Properties predicted by machine learning for possibly hypothetical materials.

We ran ML-DFT (r2SCAN) on AuGa$_6$Mg (P4/mmm) and found that its λ × ρ$_0$ is 11 ×10⁻¹⁶ Ω m².
When KAsFePO$_4$F (Pnma) is calculated with ML-r2SCAN+U shifted to the HSE06 gap, the n$_c$(589 nm) is 1.7.